1. Si₀.₇₅Ge₀.₁₂₅Sn₀.₁₂₅/Si heterojunction grown on Ge(001): ML-HSE06+SOC (remark: this method failed a lab check) hole barrier from the first layer into the second 0.16 eV
2. thorium osmium phosphide ThOs₂P₂ (space group P3₂21), S-for-P substitution (S_P): ML-r²SCAN with HSE06 band edges (remark: further charges may be stable) transition level above valence band (+1/0) 0.69 eV
3. β-Ga₁.₂₅Al₀.₇₅O₃/β-AlGa₀.₅In₀.₅O₃ heterojunction grown on β-Al₀.₅In₀.₂₅Ga₁.₂₅O₃(2̄01): an ML model of a dielectric-dependent hybrid+SOC (remark: this method failed a lab check) hole barrier from the first layer into the second -0.29 eV
4. Nb12O29 (space group C2/m): ML-r2SCAN meta-GGA plasma frequency 1.40 eV
5. K₂Pb(SeO₃)₂ (space group R3̄m): ML-r2SCAN meta-GGA hole mass 3.10 m_e
6. intermetallic In₄PdRuW (space group P4̄2m): ML-r2SCAN meta-GGA predicted band gap 0.00 eV
7. NiAs (101̄0) (P6₃/mmc)/SrF₂ (111) (Fm3̄m) interface: ML-r²SCAN+rVV10 (remark: this method failed a lab check) work of separation 0.29 J/m²
8. MgPdGa4 (space group Cmcm): ML-r2SCAN meta-GGA plasma frequency 5.83 eV
9. C₁₃H₈Cl₃CuN₂O (space group Pc): ML-r²SCAN+rVV10 shear modulus 6.1 GPa
10. MoMn2C (space group C2/c): ML-r²SCAN, quasi-harmonic to first order mean linear thermal expansion at 300 K by r2SCAN 8.5 10⁻⁶/K
11. gallium silicide GaSi₂ (space group Pmna), Ga–Si antisite pair, charge: 0: ML-r2SCAN meta-GGA energy to exchange two nearby atoms 0.26 eV
12. strontium rhodium tantalum oxide Sr₄RhTaO₈ (space group Cmmm), (021) surface plane: ML-r2SCAN meta-GGA ionization energy 3.17 eV